The numbers that follow are not calculations or measurements: all are machine-learned estimates of what the specified method would give. Some random noise has been added.

In the ML-estimated HSE description of the complex formed by Ba incorporated on the Ge sublattice and Ru incorporated on the Ge sublattice in zinc-blende Si<sub>0.5</sub>Ge<sub>0.5</sub> (compositionally ordered alloy), the binding energy (positive if they attract) (between neutral defects) is about 1.22 eV.
Applied to a hydrogen-for-carbon substitution neighboring an oxygen-for-carbon substitution in 4H-SiC, ML-estimated HSE gives the binding energy (positive if they attract) (between neutral defects) as 3.1 eV.
Density functional theory with ML-estimated HSE puts the total neutral-cluster binding energy for a cluster of two Ga and one Te substituted next to a vacancy in diamond-cubic Ge (Fd-3m) at 3.65 eV.
Next is the N_Si substitutional defect sitting between the VN film and the Si(111) surface (remark: an idealized interface), where ML-estimated r²SCAN puts the segregation energy (minimum dopant energy over interface sites minus its energy within the semiconductor) at -1.5 eV.
ML-estimated HSE puts the binding energy (positive if they attract) (between neutral defects) for Cd on Zn's site next to H on S's site in zinc-blende ZnS (F-43m) at about 1.4 eV.
According to ML-estimated r²SCAN, the segregation energy (negative when the best interface site is more stable than a site inside the semiconductor) for a single C interstitial at the interface of Si(111) with an overlayer of YGa₆ (relaxed from COD 1523759) (remark: an idealized interface) equals -2.4 eV.
Within ML-estimated r²SCAN, the work of separation for Cr(110) in contact with LaScO₃(100) across an interface containing a sheet density of 6.6e14 F atoms per cm² (remark: not checked against measurements) comes to about 1.62 J m-2.
Property: segregation energy (best interface site versus semiconductor bulk, negative values favour pile-up); system: Zn occupying one Si site at the buried interface of Os (hcp)-covered Si(111) (remark: an idealized interface); ML-estimated r²SCAN value: -1.8 eV.
At the ML-estimated HSE level, the pair binding energy for neutral defects (positive = bound) for an aluminum–scandium defect pair (Al_Ga–Sc_Ga) in zinc-blende gallium monoarsenide (F-43m) is 0.3 eV.
ML-estimated HSE puts the binding energy of the complex (neutral defects, > 0 is attractive) for the (Bi(As) + Li(In)) complex in CuAu-I ordered As₂GaIn (chemically ordered alloy) at 0.3 eV.
As for the complex formed by La substituting for Ge and the Mn interstitial in zinc-blende Si0.5Ge0.5 (ordered alloy), the Eb (neutral pair from neutral constituents, positive = bound) with ML-estimated HSE comes out at 2.1 eV.
